Surrogate-model predictions

Calculations on the F-Al pair (F$_{i}$–Al$_{Si}$) in 4H-SiC [P6$_{3}$mc, hexagonal] with ML-predicted DFT-HSE06 yield an E$_{bind}$ (> 0 is attractive) for Al$_{Si}$′ + F$_{i}^{•}$ ⇌ (Al$_{Si}$–F$_{i}$)$^{×}$ of 1.04 eV.

Calculations on Li on Zr's site next to Si on Zr's site in HfZrO4 [Pc] (an ordered alloy) with ML-predicted DFT-HSE06 yield an E$_{bind}$ (> 0 is attractive) for neutral defects of 1.22 eV.

Calculations on the N-Mg pair (N$_{i}$–Mg$_{Ge}$) in alpha-quartz GeO$_{2}$ with ML-predicted DFT-HSE06 yield an E$_{bind}$ (> 0 is attractive) for Mg$_{Ge}$′ + N$_{i}^{•}$ ⇌ (Mg$_{Ge}$–N$_{i}$)$^{×}$ of 2.89 eV.

Calculations on Ag-vacancy-assisted migration of Ag-site Ta in Ag with ML-DFT-r2SCAN yield a migration barrier of 0.7 eV.

Calculations on Hf on Si's site next to Si on N's site in Si2N2O [Cmc21] with estimated DFT-HSE06 (remark: shallow levels aren't counted) yield a (+4/+3) defect level above the top of the valence band of 0.73 eV.

With ML-predicted DFT-HSE06, we obtain for the H-F pair (H$_{i}$–F$_{Ge}$) in Ge an E$_{bind}$ (> 0 is attractive) for neutral defects of 2.59 eV.

With surrogate DFT-HSE06, we obtain for the Li-F pair (Li$_{Al}$–F$_{As}$) in aluminum arsenide AlAs an E$_{bind}$ (> 0 is attractive) for Fermi level in the middle of the gap of 2.5 eV.

With ML-estimated DFT-HSE06, we obtain for Br hopping between interstitial positions in rutile SnO$_{2}$ (q = +1) a migration barrier of 0.53 eV.

With ML-estimated DFT-HSE06, we obtain for the vacancy-Y pair (V$_{Si}$–Y$_{Si}$) in low quartz (SiO$_{2}$) an E$_{bind}$ (> 0 is attractive) for Fermi level at the valence band maximum of 3.89 eV.

With ML-estimated DFT-HSE06, we obtain for N on O's site next to interstitial Li in wurtzite BeO [P63mc] (remark: shallow levels aren't counted) a (+1/0) defect level below the bottom of the conduction band of 7.88 eV.

Calculations on the vacancy-Mo pair (V$_{Zn}$–Mo$_{Zn}$) in zinc oxide ZnO with ML-estimated DFT-HSE06 (remark: shallow levels aren't counted) yield a (+2/+1) defect level below the bottom of the conduction band of 2.06 eV.

Calculations on the P-C pair (P$_{N}$–C$_{N}$) in cubic BN with ML-DFT-HSE06 yield an E$_{bind}$ (> 0 is attractive) for C$_{N}$′ + P$_{N}^{×}$ ⇌ (C$_{N}$–P$_{N}$)′ of -0.19 eV.

Calculations on vanadium at an interstitial site adjacent to a B dopant on a Mg site in magnesium oxide MgO with ML-DFT-HSE06 yield an E$_{bind}$ (> 0 is attractive) for B$_{Mg}$′ + vanadium$_{i}^{×}$ ⇌ (B$_{Mg}$–vanadium$_{i}$)′ of 3.52 eV.

Calculations on the Be-Hf pair (Be$_{i}$–Hf$_{Ga}$) in gallium nitride GaN with surrogate DFT-HSE06 (remark: shallow levels aren't counted) yield a (+3/+1) defect level above the top of the valence band of 2.84 eV.

With ML-DFT-HSE06, we obtain for P on O's site next to interstitial O in α-Al2O3 [R-3c] an E$_{bind}$ (> 0 is attractive) for P$_{O}^{•••}$ + O$_{i}^{×}$ ⇌ (P$_{O}$–O$_{i}$)$^{•••}$ of 3.54 eV.

Calculations on Na on W's site next to Na on W's site in 2H-WSe2 [P63/mmc] with estimated DFT-HSE06 yield an E$_{bind}$ (> 0 is attractive) for Fermi level at the valence band maximum of 2.41 eV.

Calculations on B on Ga's site next to Mo on Ga's site in β-Ga2O3 [C2/m] with estimated DFT-HSE06 (remark: shallow levels aren't counted) yield a (+2/+1) defect level above the top of the valence band of 2.12 eV.

With ML-DFT-HSE06, we obtain for Ba on Ga's site next to a vacancy of Ga in zinc-blende GaAs [F-43m] an E$_{bind}$ (> 0 is attractive) for Fermi level at the valence band maximum of 1.47 eV.

With ML-estimated DFT-HSE06, we obtain for the Zn-W pair (Zn$_{Al}$–W$_{Al}$) in aluminum nitride AlN (remark: shallow levels aren't counted) a (+1/0) defect level above the top of the valence band of 3 eV.

With estimated DFT-HSE06, we obtain for In-vacancy-assisted migration of In-site W in bixbyite In$_{2}$O$_{3}$ (q = 0) a migration barrier of 3.51 eV.

With ML-DFT-HSE06, we obtain for the Zn-Sn pair (Zn$_{La}$–Sn$_{La}$) in hexagonal La$_{2}$O$_{3}$ [P-3m1, trigonal] (remark: shallow levels aren't counted) a (0/−2) defect level above the top of the valence band of 3.71 eV.

Calculations on vanadium hopping between interstitial positions in rhombohedral AlLaO$_{3}$ (q = +5) with ML-predicted DFT-r2SCAN yield a migration barrier of 2.54 eV.

With estimated DFT-HSE06, we obtain for the S-O pair (S$_{Mo}$–O$_{S}$) in molybdenite (MoS$_{2}$) [P6$_{3}$/mmc, hexagonal] an E$_{bind}$ (> 0 is attractive) for O$_{S}^{×}$ + S$_{Mo}$′ ⇌ (O$_{S}$–S$_{Mo}$)′ of 0.37 eV.

With ML-estimated DFT-HSE06, we obtain for the C-vacancy pair (C$_{i}$–V$_{O}$) in baddeleyite (ZrO$_{2}$) (remark: shallow levels aren't counted) a (+6/+4) defect level below the bottom of the conduction band of 3.17 eV.

With estimated DFT-r2SCAN, we obtain for vanadium migration by the vacancy mechanism in ZrN [Fm-3m] (rock-salt, on N's site, paired with a vacancy of N) a migration barrier of 3.83 eV.

With surrogate DFT-HSE06, we obtain for Be migration by the interstitial mechanism in GaP [F-43m] (zinc-blende, charge +2) a migration barrier of 0.84 eV.

With estimated DFT-HSE06, we obtain for the N-As pair (N$_{i}$–As$_{Cu}$) in cuprite (Cu$_{2}$O) an E$_{bind}$ (> 0 is attractive) for As$_{Cu}^{•}$ + N$_{i}^{×}$ ⇌ (As$_{Cu}$–N$_{i}$)$^{•}$ of 1.59 eV.

Calculations on the N-Si pair (N$_{i}$–Si$_{B}$) in cubic BAs [F-43m, cubic] with ML-DFT-HSE06 yield an E$_{bind}$ (> 0 is attractive) for Fermi level at the valence band maximum of -0.06 eV.

With ML-predicted DFT-HSE06, we obtain for Sc on Ca's site next to interstitial Cu in CaF2 [Fm-3m] an E$_{bind}$ (> 0 is attractive) for neutral defects of 1.96 eV.

With ML-DFT-HSE06, we obtain for the Ti-N pair (Ti$_{W}$–N$_{S}$) in tungstenite (WS$_{2}$) [P6$_{3}$/mmc, hexagonal] an E$_{bind}$ (> 0 is attractive) for Fermi level at the conduction band minimum of -1.1 eV.

Calculations on Hf on Zn's site next to P on Zn's site in InGaZnO4 [P2/m] (an ordered alloy) with ML-predicted DFT-HSE06 (remark: shallow levels aren't counted) yield a (+2/+1) defect level above the top of the valence band of 2.94 eV.

With ML-DFT-HSE06, we obtain for P on Si's site next to interstitial vanadium (V, which isn't a vacancy) in β-Si3N4 [P63/m] an E$_{bind}$ (> 0 is attractive) for Fermi level at the conduction band minimum of 1.45 eV.